Task: estimate the ML-HSE06 with spin–orbit coupling result for Al0.0625Ga0.9375As/Al0.3125Ga0.6875As0.625P0.375, strained to GaAs (001).
Answer: predicted band gap of the second layer 1.87 eV